This document contains no calculations or measurements, only machine-learned estimates of what each named method would give. Some random noise has been added.

The incremental binding energy (separate cluster and interstitial minus the combined complex, all neutral) for the complex formed when one O atom in an interstitial position joins a vacant site bordered by four S in substitutional positions in germanium, according to surrogate HSE06, is 1.2 eV.
With surrogate r2SCAN, the bulk-to-interface segregation energy for the Y/Si(111) heterointerface hosting an interstitial C atom (remark: an idealized interface) is about -3.9 eV.
Going by surrogate HSE06, the association energy (energy released on pairing, with all species neutral) for substitutional Si on the S site with an interstitial W atom as its nearest neighbour in bulk 2H-MoS2 should be 2.4 eV.
Within the surrogate HSE06 approximation, the binding energy (neutral pair relative to its separate neutral parts, positive if bound) for the Zr monovacancy next to the Bi_Si substitutional defect in zircon, ZrSiO4 takes the value 5.3 eV.
With exchange and correlation described by surrogate r2SCAN+rVV10, the work of separation after relaxation for the Bi(0001)/ruthenium diboride-type OsB2(110) stack with S at an areal density of 9.0 nm^-2 between the layers (remark: this method has passed no lab check, and failed one on pairs that react) is 0.4 J/m².
In the surrogate HSE06 description of rutile SnO2 with N occupying one O site sitting right next to an interstitial Mo atom, the binding energy (cost of moving the two defects far apart, all species neutral) is 3.54 eV.
Within the surrogate HSE06 approximation, the pairing energy (isolated neutral defects minus neutral pair, positive if bound) for one In atom in place of a host Ge atom and S at a site normally held by Si side by side in SiGe, ordered as zinc blende (the real alloy is random) takes the value about 2.3 eV.
According to surrogate HSE06, the neutral binding energy (referenced to the two isolated neutral defects, positive if pairing is favoured) for SiGe containing an extra Sc atom between lattice sites and an interstitial C atom as nearest neighbours equals 2.2 eV.
When substitutional P on the S site as a nearest neighbour of a vacancy left by a missing Mo atom in monolayer MoS2 is treated with surrogate HSE06, the binding energy (energy released when two neutral defects form a neutral pair) is about 1.66 eV.
System: Al at a site normally held by Zn and H at a site normally held by O on neighbouring sites in InGaZnO4 (P2/m) (remark: all defects neutral); functional: surrogate HSE06; defect-pair binding energy: 0.52 eV.
Surrogate HSE06 | the first-neighbour pair formed by a single Cu atom replacing Ga and a single As atom replacing P in zinc-blende GaP | defect binding energy (pair and separate parts all uncharged, positive means bound) | 0.32 eV
For a complex of the As_O substitutional defect and the Ag-on-Al substitution at nearest-neighbour separation in LaAlO3 (R-3c), we find the surrogate HSE06 pair binding energy (neutral charge states, negative if unbound) to be 1.3 eV.
Q: What is the surrogate r2SCAN bulk-to-interface segregation energy for substitutional S at the Si(111) face beneath a layer of Sb (arsenic type) (remark: an idealized interface)? A: about -1.50 eV.
